Estimated by a model fitted to DFT

| compound | functional | remark | work of separation W$_{sep}$ [J/m²] |
|---|---|---|---|
| P$\bar{4}$m2 Si$_{3}$Ge(112) [diamond structure (110)]/Fm$\bar{3}$m rubidium oxide (110) stack | ML-predicted r²SCAN+rVV10 | - | 0.97 |
| Cmcm tin selenide (010)/I$\bar{4}$ Cu$_{2}$ZnGeTe$_{4}$(001) stack | ML-predicted r²SCAN+rVV10 | - | 0.61 |
| Fm$\bar{3}$m hafnium nitride (100)/I$\bar{4}$2d copper indium telluride (001) stack | ML-predicted r²SCAN+rVV10 | this method failed a lab check: work of separation | 1.49 |
| Pm$\bar{3}$m cobalt aluminide (110)/P$\bar{6}$m2 tungsten mononitride (0001) stack | ML-predicted r²SCAN+rVV10 | - | 5.47 |
| Pm-3n Nb3Pt(111) on P-3m1 TiTe2(0001) | ML-predicted r²SCAN+rVV10 | - | 2.37 |
| F$\bar{4}$3m ScNiBi(100)/I$\bar{4}$2d cadmium silicon arsenide (101) stack | ML-predicted r²SCAN+rVV10 | - | 1.18 |
| Cmcm ScGe2(001) on Fm-3m TaN(100) | ML-predicted r²SCAN+rVV10 | - | 2.09 |
| I4/mmm bismuth oxyselenide (103)/I$\bar{4}$2d copper indium sulfide (110) stack | ML-predicted r²SCAN+rVV10 | - | 0.63 |